Machine-learning estimates, not calculations

silicon, B at a site normally held by Si as a nearest neighbour of one S atom in place of a host Si atom
functional: ML-predicted HSE06
remark: shallow levels aren't counted
charge transition level (+1/0) below the conduction band minimum: 0.3 eV

Ge, complex of gallium at a substitutional site and an interstitial vanadium atom
functional: ML-estimated HSE06
remark: shallow levels aren't counted
(0/+) defect level below the bottom of the conduction band: 0.19 eV